Surrogate-model predictions

ML-estimated hybrid DFT (HSE06) gives the As_Ga–In_Ga center in monoclinic gallium oxide a binding energy (neutral pair from neutral constituents, positive = bound) of 0.05 eV.

ML-estimated hybrid DFT (HSE06) predicts that the Se_O–Mn_i center in sinoite (disilicon dinitride oxide) has a binding energy (EF = Ev + Eg/2, positive = bound) of 0.68 eV.

ML-predicted hybrid DFT (HSE06) gives the Sr_Zr–Cu_i center in monoclinic zirconia a binding energy (Sr_Zr^-2 + Cu_i^+1 -> (Sr_Zr-Cu_i)^-1, positive = bound) of 0.65 eV.

surrogate hybrid DFT (HSE06) gives interstitial F next to interstitial Mn in diamond cubic Si (space group Fd-3m) a binding energy (F_i^-1 + Mn_i^+1 -> (F_i-Mn_i)^0, positive = bound) of 1.3 eV.

estimated hybrid DFT (HSE06) predicts that the As_Ge–Be_i center in diamond-cubic germanium has a binding energy (As_Ge^+1 + Be_i^0 -> (As_Ge-Be_i)^+1, positive = bound) of 0.42 eV.

estimated hybrid DFT (HSE06) gives the C_Al–H_i center in θ-alumina (space group C2/m, no. 12) a binding energy (neutral pair from neutral constituents, positive = bound) of 4.93 eV.

ML-estimated hybrid DFT (HSE06) predicts that S on O's site next to interstitial Cr in monoclinic HfO2 (space group P21/c) has a binding energy (S_O^0 + Cr_i^-1 -> (S_O-Cr_i)^-1, positive = bound) of 0.62 eV.

surrogate hybrid DFT (HSE06) predicts that Ga on O's site next to Nb on Si's site in alpha-quartz SiO2 (space group P3221) has a binding energy (Ga_O^-1 + Nb_Si^0 -> (Ga_O-Nb_Si)^-1, positive = bound) of 1.38 eV.

surrogate hybrid DFT (HSE06) predicts that the Be_Sr–Be_Ti center in tetragonal strontium titanate (space group I4/mcm, no. 140) has a binding energy (neutral pair from neutral constituents, positive = bound) of 0.32 eV.

ML-hybrid DFT (HSE06) gives the Ag_C–Sc_Si center in 4H-silicon carbide a binding energy (Ag_C^+1 + Sc_Si^-1 -> (Ag_C-Sc_Si)^0, positive = bound) of 1.42 eV.

estimated hybrid DFT (HSE06) predicts that the Sc_Zn–Zn_i center in wurtzite zinc oxide (space group P63mc, no. 186) has a binding energy (Sc_Zn^+1 + Zn_i^+2 + 2 e⁻ -> (Sc_Zn-Zn_i)^+1, positive = bound) of -0.26 eV.

ML-predicted hybrid DFT (HSE06) gives the Be_i–K_i center in wurtzite gallium nitride a binding energy (neutral pair from neutral constituents, positive = bound) of -0.11 eV.